Estimates for ideal, clean interfaces

## rhombohedral CdCN2(11-20)/TiO2(110) [P42/mnm] interface
estimated r2SCAN+rVV10 results
work of separation: 0.55 J/m2

## Cmcm NiB(111) on Pm-3m LuMg(110)
estimated r2SCAN+rVV10 results
work of separation: 3.45 J/m2

## R-3 CaMgC2O6(10-14) on R-3m BaGeF6(01-12)
estimated r2SCAN+rVV10 results
work of separation: 0.72 J/m2

## rutile IrO2(110)/cubic ZrMo2(110) interface
estimated r2SCAN+rVV10 results
work of separation: 5.16 J/m2

## hexagonal Nb2GaC(0001)/orthorhombic CaAg(010) interface
estimated r2SCAN+rVV10 results
work of separation: 2.26 J/m2

## hexagonal V2AlC(0001)/tetragonal Nb5Si3(110) interface
estimated r2SCAN+rVV10 results
work of separation: 4.92 J/m2

## P63/mcm Zr5Si3(10-10) on P63/mmc WSe2(0001)
estimated r2SCAN+rVV10 results
remark: this method failed a lab check: work of separation
work of separation: 1.47 J/m2

## fcc Cu(100)/tetragonal FeNi(001) interface
estimated r2SCAN+rVV10 results
work of separation: 4 J/m2

## cubic RbCaF3(110)/orthorhombic La3TaO7(001) interface
estimated r2SCAN+rVV10 results
work of separation: 1.05 J/m2

## orthorhombic Co2Si(001)/cubic LaNi2(100) interface
estimated r2SCAN+rVV10 results
work of separation: 3.39 J/m2

## tetragonal TiSb2(101)/hexagonal InGaO3(10-12) interface
estimated r2SCAN+rVV10 results
remark: this method failed a lab check: work of separation
work of separation: 1.67 J/m2

## monoclinic TaTe2(20-1)/B2 HoRh(110) interface
estimated r2SCAN+rVV10 results
work of separation: 1.54 J/m2